Estimates, from a fitted model

# ML-estimated static dielectric constant; ML-estimated formation enthalpy per atom [eV per atom]; ML-estimated Young's modulus [GPa]
P₀.₀₄Ge₀.₉₆: 17.0 -0.01 104
PdBr (palladium bromide): 9.9 -0.36 30.9
Y0.3Yb0.7F3: 10.1 -4.26 121
PbTi0.3Hf0.7O3: 167 -2.66 126
LiPCl₂O₈: 5.8 -0.75 30.9
PrTaO4: 21.6 -3.52 178
Zn₁.₆₆Mg₀.₃₄OsSO₇: 8.6 -1.63 92
Cs₃NbCr₂SCl₁₂: 6.5 -1.72 21.9
Ba₇Nb₈O₂₇ (barium niobium oxide): 56 -3.17 143
PbTi₀.₇₄Hf₀.₂₆O₃ (lead titanium hafnium oxide): 175 -2.57 112
Ba2Mg0.88Zn0.12WO6 [Fm-3m]: 18.7 -2.99 195
Gd₂SiCO₇: 11.9 -3.14 144
HoDyO₃ (holmium dysprosium oxide): 18.7 -3.89 194
Na2FeF4 [Pbam]: 7.0 -2.79 63
Ba5Ta4S15: 38.4 -1.71 58
NaZn0.9Cu0.1F3: 7.8 -2.73 74
Br8Cs7Cu2I3: 6.0 -1.60 15.3
Li₃La₃Pr₂O₉ (lithium lanthanum praseodymium oxide): 30.2 -3.28 149
Mg0.08Zn0.92O: 8.1 -1.89 116
La₀.₂Nd₀.₈CoO₂.₉₈₅ (lanthanum neodymium cobalt oxide): 20.2 -2.58 222
HfMnO₃ (hafnium manganese oxide): 18.3 -3.11 193
EuTiVO₆ (europium titanium vanadium oxide): 20.5 -3.10 144
MgTiNb₂O₈ (magnesium titanium niobium oxide): 24.9 -3.06 194
Cs₄BaB₂O₆: 9.4 -2.42 31.5
FeNiO2: 12.7 -1.37 170
Ba2TbCe0.018Nb0.9Mo0.1O6.04: 39.8 -3.35 186
Ba₃Nb₃BiS₁₂ (barium niobium bismuth sulfide): 21.9 -1.41 45.7
La₀.₀₇Sr₀.₉₃MnO₃ (lanthanum strontium manganese oxide): 49.6 -2.61 188
Ni₁.₄₈Rh₁.₅₂O₄ (nickel rhodium oxide): 11.4 -1.08 164
Rb₃Cu₄Cl₁₁ (rubidium copper chloride): 6.1 -1.31 21.1
Ca₂Sr₃Ta₄O₁₅ (calcium strontium tantalum oxide) [P3̄m1, #164]: 33.9 -3.30 181
SrMg2In3N5: 17.0 -0.52 163